Ba1 O6 Sn1 Te2 (#12), (001) face
functional: ML-r2SCAN
ionization energy: 4.9 eV

InGa2N3 (Pna21), (100) surface
functional: ML-r2SCAN
ionization energy: 5.6 eV